Estimated by a model fitted to DFT

crystal & functional & remark & work of separation [J/m²] \\
\hline
P4/nmm CuMnAs(001) on F-43m BeTe(100) & ML-r2SCAN+rVV10 & this method failed a lab check: work of separation & 1.55 \\
P4/nmm HfSiS(001) covered by I4/mcm Nb$_{5}$Ge$_{3}$(110) & ML-r2SCAN+rVV10 & - & 1.95 \\
F$\bar{4}$3m SiGe(110) covered by P$\bar{6}$m2 TaN(10$\bar{1}$1) & ML-r2SCAN+rVV10 & this method failed a lab check: work of separation & 3.43 \\
I4/mmm Bi$_{2}$O$_{2}$Se(112) covered by P6$_{3}$mc ZnO(0001)A & ML-r2SCAN+rVV10 & - & 1.45 \\
CuAu(101)/polar orthorhombic hafnia-type ZrO$_{2}$(100) & ML-r2SCAN+rVV10 & this method failed a lab check: a work of adhesion's change between two substrates & 0.92 \\
Fm$\bar{3}$m NdS(100) covered by P6/mmm NdGa$_{2}$(10$\bar{1}$2) & ML-r2SCAN+rVV10 & - & 1.55 \\
I4/mcm TlInSe$_{2}$(100) covered by Pmn2$_{1}$ AgCd$_{2}$GaS$_{4}$(010) & ML-r2SCAN+rVV10 & - & 0.36 \\
Pnma TlAgTe(001) covered by Pnma Co$_{2}$Si(100) & ML-r2SCAN+rVV10 & this method failed a lab check: work of separation & 2.02 \\